Machine-learning estimates, not calculations

[ML-r2SCAN+rVV10] wurtz-stannite Cu2MgSiS4(010)/cubic CaTe(100) stack: interfacial work of separation = 0.37 J m-2
[ML-r2SCAN+rVV10] Pm-3m PrCd(111) on P4/mmm NbRu(101): interfacial work of separation = 2.79 J m-2
[ML-r2SCAN+rVV10] tetragonal Na2HgO2(001)/tetragonal K2PtCl4(001) stack: interfacial work of separation = 0.26 J m-2
[ML-r2SCAN+rVV10] δ-NbN(100)/pyrite-type PdAs2(100) stack: interfacial work of separation = 1.96 J m-2
[ML-r2SCAN+rVV10] orthorhombic Pt2Ge3(201)/rhombohedral SrZrN2(10-14) stack (remark: this method failed a lab check: work of separation): interfacial work of separation = 1.48 J m-2
[ML-r2SCAN+rVV10] tetragonal W2B(211)/cubic YP(100) stack: interfacial work of separation = 2.72 J m-2
[ML-r2SCAN+rVV10] pyrite-type PdSb2(111)/hexagonal GaS(0001) stack (remark: this method failed a lab check: work of separation): interfacial work of separation = 0.51 J m-2
[ML-r2SCAN+rVV10] B2 HoRh(111)/α2-Ti3Al(0001) stack: interfacial work of separation = 3.91 J m-2
[ML-r2SCAN+rVV10] hexagonal V2AlC(0001)/rhombohedral KSmS2(0001) stack (remark: this method failed a lab check: work of separation): interfacial work of separation = 0.44 J m-2
[ML-r2SCAN+rVV10] orthorhombic Y4C5(010)/orthorhombic YCuS2(100) stack (remark: this method failed a lab check: work of separation): interfacial work of separation = 1.36 J m-2
[ML-r2SCAN+rVV10] cubic SrTl(110)/monoclinic Cu2GeSe3(010) stack (remark: this method failed a lab check: work of separation): interfacial work of separation = 1.59 J m-2
[ML-r2SCAN+rVV10] I-42d SiO2(101) on Pn-3m Cu2O(110): interfacial work of separation = 1.71 J m-2
[ML-r2SCAN+rVV10] P6/mmm NbAu2(10-11) on Fm-3m CaO(100) (remark: this method failed a lab check: work of separation): interfacial work of separation = 1.15 J m-2
[ML-r2SCAN+rVV10] cubic Li2Se(111)/monoclinic SrGa4O7(110) stack: interfacial work of separation = 1.14 J m-2
[ML-r2SCAN+rVV10] α-Pt2Si(100)/cubic AgBr(100) stack (remark: this method failed a lab check: work of separation): interfacial work of separation = 1.22 J m-2
[ML-r2SCAN+rVV10] oP10-CrB4(100)/tetragonal BaTe2(101) stack (remark: this method failed a lab check: work of separation): interfacial work of separation = 2.33 J m-2